Q: What does ML-r2SCAN+rVV10 with HSE06 band edges give for a Zr<sub>3</sub>Te(100) contact to PbSe(111) (remark: this method failed a lab check)?
A: The Schottky barrier height for electrons is -0.31 eV.

Q: What does ML-r2SCAN+rVV10 with HSE06 band edges give for a W<sub>2</sub>B(101) contact to SrS(100) (remark: this method failed a lab check)?
A: The Schottky barrier height for electrons is 0.56 eV.

Task: estimate the ML-r2SCAN+rVV10 with HSE06 band edges result for a LaMg<sub>2</sub>(111) contact to BaHI(001) (remark: this method failed a lab check).
Answer: Schottky barrier height for electrons 0.47 eV

Q: What does ML-r2SCAN+rVV10 with HSE06 band edges give for P-31c Ti3O(10-10) on F-43m ZnS(111)B, fit 3 (remark: this method failed a lab check)?
A: The Schottky barrier height for electrons is 1.20 eV.

Task: estimate the ML-r2SCAN+rVV10 with HSE06 band edges result for R-3c Zr3O(0001) on Pnma CuSbS2(001) (remark: this method failed a lab check).
Answer: Schottky barrier height for electrons 0.65 eV

Task: estimate the ML-r2SCAN+rVV10 with HSE06 band edges result for Cmcm YGe3(010) on P-6m2 InSe(0001) (remark: this method failed a lab check).
Answer: Schottky barrier height for electrons 0.31 eV

Q: What does ML-r2SCAN+rVV10 with HSE06 band edges give for Im-3m Fe(100) on R-3m RbLaSe2(10-14), fit 2 (remark: this method failed a lab check)?
A: The Schottky barrier height for electrons is 0.54 eV.

Task: estimate the ML-r2SCAN+rVV10 with HSE06 band edges result for a WSi<sub>2</sub>(110) contact to SrCN<sub>2</sub>(01-12) (remark: this method failed a lab check).
Answer: Schottky barrier height for electrons 1.68 eV

Task: estimate the ML-r2SCAN+rVV10 with HSE06 band edges result for I4/mmm Pt2Si(112) on R-3c GaF3(01-12) (remark: this method failed a lab check).
Answer: Schottky barrier height for electrons 1.49 eV

Task: estimate the ML-r2SCAN+rVV10 with HSE06 band edges result for a PtGe<sub>2</sub>(010) contact to NaF(100), fit 2 (remark: this method failed a lab check).
Answer: Schottky barrier height for electrons 3.74 eV

Task: estimate the ML-r2SCAN+rVV10 with HSE06 band edges result for a NbC(100) contact to SrS(100) (remark: this method failed a lab check).
Answer: Schottky barrier height for electrons 1.12 eV

Task: estimate the ML-r2SCAN+rVV10 with HSE06 band edges result for a CoSi<sub>2</sub>(110) contact to cubic C(100), fit 4 (remark: this method failed a lab check).
Answer: Schottky barrier height for electrons 4.45 eV

Q: What does ML-r2SCAN+rVV10 with HSE06 band edges give for a TiN(100) contact to HfPdSn(100) (remark: this method failed a lab check)?
A: The Schottky barrier height for electrons is 0.15 eV.

Task: estimate the ML-r2SCAN+rVV10 with HSE06 band edges result for an YH<sub>2</sub>(111) contact to CdZnTe<sub>2</sub>(001) [zincblende (100)] (remark: this method failed a lab check).
Answer: Schottky barrier height for electrons 0.32 eV

Task: estimate the ML-r2SCAN+rVV10 with HSE06 band edges result for a TaO<sub>2</sub>(100) contact to ZnAl<sub>2</sub>O<sub>4</sub>(110) (remark: this method failed a lab check).
Answer: Schottky barrier height for electrons 2.11 eV

Task: estimate the ML-r2SCAN+rVV10 with HSE06 band edges result for a NiSi(111) contact to LaYO<sub>3</sub>(001) (remark: this method failed a lab check).
Answer: Schottky barrier height for electrons 2.89 eV

Task: estimate the ML-r2SCAN+rVV10 with HSE06 band edges result for a ScPt(110) contact to Gd<sub>3</sub>NbO<sub>7</sub>(010) (remark: this method failed a lab check; 4f levels left out).
Answer: Schottky barrier height for electrons 0.87 eV

Q: What does ML-r2SCAN+rVV10 with HSE06 band edges give for a monoclinic MoO<sub>2</sub>(100) contact to ErNiSb(110) (remark: this method failed a lab check; 4f levels left out)?
A: The Schottky barrier height for electrons is 0.32 eV.

Q: What does ML-r2SCAN+rVV10 with HSE06 band edges give for a Ga(111) contact to Sm<sub>2</sub>O<sub>2</sub>S(01-11) (remark: this method failed a lab check; 4f levels left out)?
A: The Schottky barrier height for electrons is 1.19 eV.

Q: What does ML-r2SCAN+rVV10 with HSE06 band edges give for a LiPd(0001) contact to trigonal La<sub>2</sub>O<sub>3</sub>(0001) (remark: this method failed a lab check)?
A: The Schottky barrier height for electrons is 2.08 eV.

Q: What does ML-r2SCAN+rVV10 with HSE06 band edges give for an Au(100) contact to Bi<sub>2</sub>Te<sub>2</sub>Se(0001) (remark: this method failed a lab check)?
A: The Schottky barrier height for electrons is -0.70 eV.

Task: estimate the ML-r2SCAN+rVV10 with HSE06 band edges result for a VH<sub>2</sub>(111) contact to MgO<sub>2</sub>H<sub>2</sub>(0001) (remark: this method failed a lab check).
Answer: Schottky barrier height for electrons 4.86 eV

Task: estimate the ML-r2SCAN+rVV10 with HSE06 band edges result for an Au(111) contact to InGaAs<sub>2</sub>(100) [zincblende (110)] (remark: this method failed a lab check).
Answer: Schottky barrier height for electrons 0.12 eV

Q: What does ML-r2SCAN+rVV10 with HSE06 band edges give for an Ir(111) contact to Ge<sub>4</sub>As<sub>2</sub>Te<sub>7</sub>(0001) (remark: this method failed a lab check)?
A: The Schottky barrier height for electrons is 0.13 eV.